Neural-network predictions for materials that may not exist (not calculations)

## In$_{0.125}$Ga$_{0.875}$As$_{0.25}$Sb$_{0.75}$/In$_{0.5}$Al$_{0.5}$As$_{0.625}$Sb$_{0.375}$ heterojunction grown on InAs(110)
ML-HSE06 with spin–orbit coupling results
predicted E$_{g}$(In$_{0.125}$Ga$_{0.875}$As$_{0.25}$Sb$_{0.75}$): 0.331 eV

## Zn$_{0.5}$Mg$_{0.5}$S$_{0.5}$Se$_{0.5}$/Zn$_{x}$Cd$_{1-x}$S (x = 0.5) heterojunction grown on GaAs(001)
ML-HSE06 with spin–orbit coupling results
predicted E$_{g}$(Zn$_{0.5}$Mg$_{0.5}$S$_{0.5}$Se$_{0.5}$): 3.23 eV

## Al$_{x}$Ga$_{1-x}$As (x = 0.1875)/GaP$_{1-x}$Sb$_{x}$ (x = 0.5) heterojunction grown on GaAs(110)
ML-HSE06 with spin–orbit coupling results
predicted E$_{g}$(Al$_{0.1875}$Ga$_{0.8125}$As): 1.55 eV

## In0.5Ga0.5Sb/In0.375Al0.375Ga0.25As0.5Sb0.5 on InAs(001)
ML-HSE06 with spin–orbit coupling results
predicted E$_{g}$(In$_{0.5}$Ga$_{0.5}$Sb): 0.316 eV

## In0.4375Ga0.5625As/In0.25Ga0.75As0.6875Sb0.3125 on GaAs0.6875Sb0.3125(001)
ML-HSE06 with spin–orbit coupling results
predicted E$_{g}$(In$_{0.4375}$Ga$_{0.5625}$As): 0.74 eV

## AlP/ZnS$_{1-x}$Te$_{x}$ (x = 0.4375) heterojunction grown on InP(001)
ML-HSE06 with spin–orbit coupling results
predicted E$_{g}$(AlP): 1.52 eV

## Si$_{0.5}$Ge$_{0.375}$Sn$_{0.125}$/Ge heterojunction grown on Al$_{0.25}$Ga$_{0.75}$As(110)
ML-HSE06 with spin–orbit coupling results
predicted E$_{g}$(Si$_{0.5}$Ge$_{0.375}$Sn$_{0.125}$): 0.74 eV

## In0.0625Ga0.9375Sb/InSb on In0.6875Al0.3125Sb(110)
ML-HSE06 with spin–orbit coupling results
predicted E$_{g}$(In$_{0.0625}$Ga$_{0.9375}$Sb): 0.135 eV

## Al$_{0.125}$Ga$_{0.875}$As$_{0.5625}$Sb$_{0.4375}$/In$_{x}$Ga$_{1-x}$As (x = 0.375) heterojunction grown on InP(001)
ML-HSE06 with spin–orbit coupling results
predicted E$_{g}$(Al$_{0.125}$Ga$_{0.875}$As$_{0.5625}$Sb$_{0.4375}$): 0.85 eV

## In$_{x}$Ga$_{1-x}$P (x = 0.1875)/Al$_{0.5625}$Ga$_{0.4375}$As$_{0.6875}$P$_{0.125}$Sb$_{0.1875}$ heterojunction grown on MgS$_{0.75}$Te$_{0.25}$(001)
ML-HSE06 with spin–orbit coupling results
predicted E$_{g}$(In$_{0.1875}$Ga$_{0.8125}$P): 1.29 eV

## GaAs0.375Sb0.625/Zn0.3125Cd0.6875Se on GaSb(001)
ML-HSE06 with spin–orbit coupling results
predicted E$_{g}$(GaAs$_{0.375}$Sb$_{0.625}$): 0.338 eV

## In$_{x}$Ga$_{1-x}$As (x = 0.6875)/In$_{0.3125}$Al$_{0.6875}$As$_{0.875}$Sb$_{0.125}$ heterojunction grown on GaAs(110)
ML-HSE06 with spin–orbit coupling results
predicted E$_{g}$(In$_{0.6875}$Ga$_{0.3125}$As): 0.530 eV

## In$_{0.125}$Ga$_{0.875}$As$_{0.8125}$Sb$_{0.1875}$/In$_{0.4375}$Ga$_{0.5625}$As$_{0.4375}$Sb$_{0.5625}$ heterojunction grown on InP(001)
ML-HSE06 with spin–orbit coupling results
predicted E$_{g}$(In$_{0.125}$Ga$_{0.875}$As$_{0.8125}$Sb$_{0.1875}$): 0.56 eV

## Si$_{0.53125}$Ge$_{0.40625}$Sn$_{0.0625}$/Si heterojunction grown on Si$_{0.75}$Ge$_{0.25}$(001)
ML-HSE06 with spin–orbit coupling results
predicted E$_{g}$(Si$_{0.53125}$Ge$_{0.40625}$Sn$_{0.0625}$): 0.73 eV

## In$_{0.125}$Al$_{0.25}$Ga$_{0.625}$Sb/Cd$_{0.375}$Mg$_{0.625}$S$_{0.25}$Se$_{0.375}$Te$_{0.375}$ heterojunction grown on GaSb(001)
ML-HSE06 with spin–orbit coupling results
predicted E$_{g}$(In$_{0.125}$Al$_{0.25}$Ga$_{0.625}$Sb): 0.84 eV

## In$_{x}$Ga$_{1-x}$P (x = 0.25)/In$_{x}$Ga$_{1-x}$P (x = 0.1875) heterojunction grown on Cd$_{0.125}$Mg$_{0.875}$Se(110)
ML-HSE06 with spin–orbit coupling results
predicted E$_{g}$(In$_{0.25}$Ga$_{0.75}$P): 0.75 eV

## In$_{0.3125}$Ga$_{0.6875}$As$_{0.1875}$Sb$_{0.8125}$/Hg$_{x}$Cd$_{1-x}$Se (x = 0.3125) heterojunction grown on Al$_{0.8125}$Ga$_{0.1875}$Sb(001)
ML-HSE06 with spin–orbit coupling results
predicted E$_{g}$(In$_{0.3125}$Ga$_{0.6875}$As$_{0.1875}$Sb$_{0.8125}$): 0.250 eV

## ZnSe0.3125Te0.6875/AlP0.25Sb0.75 on ZnSe0.3125Te0.6875(001)
ML-HSE06 with spin–orbit coupling results
predicted E$_{g}$(ZnSe$_{0.3125}$Te$_{0.6875}$): 1.83 eV

## In$_{0.1875}$Ga$_{0.8125}$As$_{0.6875}$Sb$_{0.3125}$/In$_{0.8125}$Al$_{0.1875}$As$_{0.125}$P$_{0.875}$ heterojunction grown on GaAs$_{0.9375}$Sb$_{0.0625}$(001)
ML-HSE06 with spin–orbit coupling results
predicted E$_{g}$(In$_{0.1875}$Ga$_{0.8125}$As$_{0.6875}$Sb$_{0.3125}$): 0.68 eV

## In$_{0.125}$Al$_{0.1875}$Ga$_{0.6875}$As/Al$_{x}$Ga$_{1-x}$Sb (x = 0.5625) heterojunction grown on GaSb(110)
ML-HSE06 with spin–orbit coupling results
predicted E$_{g}$(In$_{0.125}$Al$_{0.1875}$Ga$_{0.6875}$As): 0.292 eV

## Si$_{1-x}$Ge$_{x}$ (x = 0.96875)/Si$_{1-x}$Ge$_{x}$ (x = 0.875) heterojunction grown on GaAs(001)
ML-HSE06 with spin–orbit coupling results
predicted E$_{g}$(Si$_{0.03125}$Ge$_{0.96875}$): 0.73 eV

## InAs$_{1-x}$P$_{x}$ (x = 0.8125)/In$_{0.1875}$Al$_{0.8125}$As$_{0.1875}$Sb$_{0.8125}$ heterojunction grown on GaSb(001)
ML-HSE06 with spin–orbit coupling results
predicted E$_{g}$(InAs$_{0.1875}$P$_{0.8125}$): 0.77 eV

## In$_{x}$Ga$_{1-x}$As (x = 0.375)/In$_{0.4375}$Al$_{0.1875}$Ga$_{0.375}$As$_{0.6875}$Sb$_{0.3125}$ heterojunction grown on InP(001)
ML-HSE06 with spin–orbit coupling results
predicted E$_{g}$(In$_{0.375}$Ga$_{0.625}$As): 0.60 eV

## In$_{x}$Ga$_{1-x}$As (x = 0.5625)/Zn$_{0.125}$Mg$_{0.875}$S$_{0.0625}$Se$_{0.9375}$ heterojunction grown on InP(001)
ML-HSE06 with spin–orbit coupling results
predicted E$_{g}$(In$_{0.5625}$Ga$_{0.4375}$As): 0.60 eV